Machine-learning estimates for known or invented materials (not calculations)

monolayer WSSe (Se side down) on NiTe2 was studied in ML-r²SCAN+rVV10 with HSE06 band edges (remark: this method failed a lab check), where its Schottky barrier Φ_n equals 1.25 eV.